| Compound | Space group | Case | Theory | Formation energy [eV] |
|---|---|---|---|---|
| SnHfRh2 | No. 139 | neutral vacancy on the Rh sublattice (VRh), Rh-rich limit | ML-r2SCAN | 1.69 |
| Si25N23 | No. 156 | neutral vacancy on the Si sublattice (VSi), Si-rich limit | ML-r2SCAN | 0.59 |
| In6NiSr | No. 123 | neutral vacancy on the In sublattice (VIn), In-rich limit | ML-r2SCAN | 0.86 |
| In2Ni | No. 71 | neutral vacancy on the In sublattice (VIn), In-rich limit | ML-r2SCAN | 1.32 |
| BaGeTe2 | No. 160 | neutral vacancy on the Ba sublattice (VBa), Ba-rich limit | ML-r2SCAN+rVV10 | 5.19 |
| Ra2UHfO6 | P1 | neutral O vacancy, O-rich | ML-r2SCAN | 6.48 |
| Ti4Fe3CaO12 | No. 204 | neutral vacancy on the O sublattice (VO), O-rich limit | ML-r2SCAN+U | 5.69 |
| Sr2MgSi2O7 | P-421m | neutral Mg vacancy, Mg-rich | ML-r2SCAN | 10.36 |
| TaCu3Te4 | No. 215 | neutral vacancy on the Cu sublattice (VCu), Cu-rich limit | ML-r2SCAN+rVV10 | 0.87 |
| Dy6P2Se3S | No. 12 | neutral vacancy on the Se sublattice (VSe), Se-rich limit | ML-r2SCAN+rVV10 | 4.81 |
| Cd2P2O7 | No. 5 | neutral vacancy on the O sublattice (VO), O-rich limit | ML-r2SCAN | 4.25 |
| KSb2S4 | No. 2 | neutral vacancy on the S sublattice (VS), S-rich limit | ML-r2SCAN+rVV10 | 0.77 |